A fitted model's guesses for real and hypothetical materials (not first-principles results).

| formula | symmetry | case | theory | result |
|---|---|---|---|---|
| BaCoTaO<sub>5</sub> | C2/c | at 300 K | ML-r2SCAN+U | lattice thermal conductivity without isotope scattering 3.5 W/m-K |
| BaTiO<sub>3</sub> | Pm-3m | (211)-oriented surface | ML-r2SCAN+rVV10 | ionization energy 6.22 eV |